The numbers that follow are not calculations or measurements: all are machine-learned estimates of what the specified method would give. Some random noise has been added.

Going by surrogate r2SCAN, the best-site segregation energy (interface minus semiconductor interior) for the Se_Si substitutional defect at the SiGe(110) face beneath a layer of HfSi (remark: an idealized interface) should be -2.58 eV.
Checked the surrogate HSE06 defect-defect binding energy for the nearest-neighbour pair of an interstitial Na atom and an extra Hf atom between lattice sites in quartz-type GeO2 (remark: all defects neutral) and got 0.48 eV.
Density functional theory with surrogate r2SCAN puts the relaxed work of separation (cost per unit area of detaching the film, with the impurity on the more favourable face) for Bi(0001) on MnP-type NiSi(011) with 2.43 ML of Cl between them (remark: not checked against measurements) at about 0.4 J/m².
Density functional theory with surrogate r2SCAN puts the interface segregation energy (lowest-energy interface site minus semiconductor bulk site) for interstitial Ta at the interface of Si(110) with an overlayer of Lu (remark: an idealized interface) at -3.38 eV.
Result for Ta2C(01-11) (anti-CdI2 structure) coated with K(110), with 1.2e15 atoms/cm² of N at the boundary (remark: not checked against measurements), surrogate r2SCAN level, relaxed work of separation (cost per unit area of detaching the film, with the impurity on the more favourable face): 1.8 J/m².
Surrogate HSE06 predicts the neutral complex binding energy for the nearest-neighbour configuration of an interstitial Ag atom and the Mn-on-Ge substitution in SiGe (F-43m) to be 1.6 eV.
For the Ni_Si substitutional defect with one Y atom in place of a host Ge atom as its nearest neighbour in SiGe (F-43m), we find the surrogate HSE06 pair dissociation energy (energy needed to split the neutral pair into isolated neutral defects) to be about 2.2 eV.
Surrogate HSE06 predicts the binding energy (neutral pair relative to its separate neutral parts, positive if bound) for a complex of one Ni atom in an interstitial position and an interstitial Nb atom at nearest-neighbour separation in SiGe, ordered as zinc blende (the real alloy is random) to be about 0.9 eV.
